{"compound": "TlPbI2Cl", "space_group": "Imma", "method": "ML-r2SCAN+rVV10", "remark": "without LO-TO splitting", "top optical phonon [cm⁻¹]": 176}
{"compound": "NiZrGe", "space_group": "F-43m, no. 216", "method": "ML-HSEsol", "remark": "without LO-TO splitting", "top optical phonon [cm⁻¹]": 248}
{"compound": "Cd2ZnTe3", "space_group": "Cc, no. 9", "method": "ML-r2SCAN+rVV10", "remark": "without LO-TO splitting", "top optical phonon [cm⁻¹]": 175}
{"compound": "KNaBeF4", "space_group": "Pca21", "method": "ML-DFT (r2SCAN)", "remark": "without LO-TO splitting", "top optical phonon [cm⁻¹]": 872}